Estimated by a model fitted to DFT

## SiC (F-43m), Ru migration by the interstitial mechanism, 3C, charge +4
ML-predicted r2SCAN results
migration barrier: 3.42 eV